# Machine-learning estimates for known or invented materials (not simulated directly)

cubic GaP(100)/cubic BaSnO3(100) heterojunction / ML-r2SCAN+rVV10 with HSE06 band edges / valence band lineup (GaP measured from BaSnO3): 1.88 eV